# Properties predicted by machine learning (not first-principles results)

| Compound | Theory | Remark | E<sub>v</sub>(film) - E<sub>v</sub>(substrate) [eV] |
|---|---|---|---|
| chalcopyrite AgGaTe<sub>2</sub>(101) on a cubic CdS(110) substrate | ML-r2SCAN+rVV10 with HSE06 band edges | - | 1.28 |
| Ibam Ba2ZnSb2(010) on Aea2 Si2CN4(100) | ML-r2SCAN+rVV10 with HSE06 band edges | - | 2.73 |
| tetragonal BaCu<sub>2</sub>O<sub>2</sub>(100) on a cubic Si(110) substrate, fit 2 | ML-r2SCAN+rVV10 with HSE06 band edges | - | -0.79 |
| cubic SrO(100) on a cubic GaAs(111)A substrate, fit 2 | ML-r2SCAN+rVV10 with HSE06 band edges | - | -3.03 |
| R-3m RbPrSe2(10-11) on Pmn21 AgCd2GaS4(110) | ML-r2SCAN+rVV10 with HSE06 band edges | 4f levels left out | 0.41 |
| ε-GaSe(0001) on a hexagonal CdS(10-10) substrate | ML-r2SCAN+rVV10 with HSE06 band edges | - | 0.89 |
| Fm-3m ThO2(111) on P-3m1 CaMg2Sb2(0001) | ML-r2SCAN+rVV10 with HSE06 band edges | - | -4.07 |
| stannite Cu<sub>2</sub>CdGeTe<sub>4</sub>(001) on a hexagonal Na<sub>3</sub>P(0001) substrate | ML-r2SCAN+rVV10 with HSE06 band edges | - | 0.00 |
| orthorhombic Bi<sub>2</sub>TeO<sub>6</sub>(010) on an orthorhombic YAlO<sub>3</sub>(100) substrate | ML-r2SCAN+rVV10 with HSE06 band edges | - | 0.60 |
| tetragonal KAlF<sub>4</sub>(001) on a cubic RbAu(110) substrate, fit 2 | ML-r2SCAN+rVV10 with HSE06 band edges | - | -6.19 |
| cubic SrTiO<sub>3</sub>(100) on an orthorhombic Cs<sub>2</sub>Se<sub>3</sub>(110) substrate | ML-r2SCAN+rVV10 with HSE06 band edges | - | -1.94 |
| orthorhombic FeP<sub>2</sub>(101) on a perovskite YScO<sub>3</sub>(001) substrate, fit 4 | ML-r2SCAN+rVV10 with HSE06 band edges | - | 2.77 |